Machine-learning estimates, not calculations

According to surrogate r2SCAN meta-GGA, iron hopping between interstitial positions in lanthanum aluminium oxide (R-3c, no. 167) (rhombohedral, q=+2) has a migration barrier of 2.14 eV.
According to surrogate r2SCAN meta-GGA, vanadium hopping between interstitial positions in cadmium(II) telluride (F-43m, no. 216) (zinc-blende, q=+2) has a migration barrier of 1.03 eV.
At the surrogate r2SCAN meta-GGA level, diffusion of silver-site zirconium via silver vacancies in metallic silver (Fm-3m, no. 225) (fcc) shows a migration barrier of 0.71 eV.
At the ML-estimated r2SCAN meta-GGA level, Fe migration by the vacancy mechanism in Sc2O3 (Ia-3) (bixbyite, on Sc's site, paired with a vacancy of Sc, charge -4) shows a migration barrier of 2.13 eV.
At the ML-r2SCAN meta-GGA level, lanthanum hopping between interstitial positions in zinc telluride (F-43m, no. 216) (zinc-blende, q=+3) shows a migration barrier of 1.24 eV.
At the ML-r2SCAN meta-GGA level, diffusion of platinum-site lanthanum via platinum vacancies in platinum (Fm-3m, no. 225) (fcc) shows a migration barrier of 2.07 eV.
At the ML-r2SCAN meta-GGA level, bromine hopping between interstitial positions in calcium difluoride (Fm-3m, no. 225) (fluorite-type, q=-1) shows a migration barrier of 0.76 eV.
According to surrogate r2SCAN meta-GGA, C migration by the interstitial mechanism in Si2N2O (Cmc21) (orthorhombic, charge 0) has a migration barrier of 1.95 eV.
At the surrogate r2SCAN meta-GGA level, diffusion of titanium-site iron via titanium vacancies in titanium(IV) oxide (I41/amd, no. 141) (anatase, q=0) shows a migration barrier of 2.37 eV.
According to ML-r2SCAN meta-GGA, diffusion of aluminum-site strontium via aluminum vacancies in aluminium arsenide (F-43m, no. 216) (zinc-blende, q=-4) has a migration barrier of 2.36 eV.
According to ML-estimated r2SCAN meta-GGA, hydrogen hopping between interstitial positions in indium gallium zinc oxide (P2/m, no. 10) (ordered crystalline, q=-1) has a migration barrier of 0.92 eV.
According to ML-predicted r2SCAN meta-GGA, aluminum hopping between interstitial positions in zirconium(IV) oxide (P42/nmc, no. 137) (tetragonal, q=+3) has a migration barrier of 2.19 eV.
According to ML-predicted r2SCAN meta-GGA, barium hopping between interstitial positions in yttrium sesquioxide (Ia-3, no. 206) (bixbyite, q=+2) has a migration barrier of 1.89 eV.
At the estimated r2SCAN meta-GGA level, aluminum hopping between interstitial positions in zinc monosulfide (F-43m, no. 216) (zinc-blende, q=+3) shows a migration barrier of 1.58 eV.
At the ML-estimated r2SCAN meta-GGA level, zirconium hopping between interstitial positions in gallium(III) antimonide (F-43m, no. 216) (zinc-blende, q=+4) shows a migration barrier of 1.76 eV.
At the ML-r2SCAN meta-GGA level, fluorine hopping between interstitial positions in gallium monoarsenide (F-43m, no. 216) (zinc-blende, q=+1) shows a migration barrier of 1.24 eV.
At the ML-predicted r2SCAN meta-GGA level, cadmium hopping between interstitial positions in hafnium(IV) oxide (P21/c, no. 14) (monoclinic, q=0) shows a migration barrier of 2.03 eV.
At the ML-estimated r2SCAN meta-GGA level, diffusion of cobalt-site phosphorus via cobalt vacancies in cobalt disilicide (Fm-3m, no. 225) (fluorite-type) shows a migration barrier of 3.16 eV.
According to surrogate r2SCAN meta-GGA, chromium hopping between interstitial positions in magnesium monoxide (Fm-3m, no. 225) (rock-salt, q=+2) has a migration barrier of 0.72 eV.
According to ML-estimated r2SCAN meta-GGA, As migration by the interstitial mechanism in BeO (P63mc) (wurtzite, charge 0) has a migration barrier of 1.19 eV.
At the ML-HSE06 hybrid DFT level, germanium hopping between interstitial positions in boron monoarsenide (F-43m, no. 216) (zinc-blende, q=+4) shows a migration barrier of 2.82 eV.
At the ML-estimated r2SCAN meta-GGA level, diffusion of boron-site barium via boron vacancies in boron nitride (F-43m, no. 216) (zinc-blende, q=-4) shows a migration barrier of 3.85 eV.
According to ML-predicted r2SCAN meta-GGA, sulfur hopping between interstitial positions in tin(II) oxide (P4/nmm, no. 129) (tetragonal, q=+2) has a migration barrier of 1.1 eV.
According to estimated r2SCAN meta-GGA, iron hopping between interstitial positions in lithium metatantalate (R3c, no. 161) (rhombohedral, q=+3) has a migration barrier of 1.91 eV.
At the ML-predicted r2SCAN meta-GGA level, diffusion of gallium-site antimony via gallium vacancies in gallium monophosphide (F-43m, no. 216) (zinc-blende, q=-1) shows a migration barrier of 2.38 eV.
At the ML-predicted r2SCAN meta-GGA level, barium hopping between interstitial positions in hafnium zirconate (Pc, no. 7) (ordered ferroelectric, q=+2) shows a migration barrier of 1.98 eV.
According to surrogate r2SCAN meta-GGA, bromine hopping between interstitial positions in yttrium aluminium garnet (Ia-3d, no. 230) (garnet, q=-1) has a migration barrier of 1.06 eV.
At the ML-estimated r2SCAN meta-GGA level, diffusion of aluminum-site tantalum via aluminum vacancies in aluminum(III) oxide (C2/m, no. 12) (θ-phase, q=-2) shows a migration barrier of 2.73 eV.
At the ML-r2SCAN meta-GGA level, diffusion of carbon-site selenium via carbon vacancies in titanium(IV) carbide (Fm-3m, no. 225) (rock-salt) shows a migration barrier of 4.57 eV.
According to ML-predicted r2SCAN meta-GGA, Cd migration by the vacancy mechanism in Ir (Fm-3m) (fcc, on Ir's site, paired with a vacancy of Ir) has a migration barrier of 2.54 eV.
According to ML-predicted r2SCAN meta-GGA, He migration by the interstitial mechanism in Ga2O3 (C2/m) (β-phase, charge 0) has a migration barrier of 0.55 eV.
At the ML-estimated r2SCAN meta-GGA level, iron hopping between interstitial positions in hafnium(IV) silicate (I41/amd, no. 141) (zircon-type, q=+1) shows a migration barrier of 0.52 eV.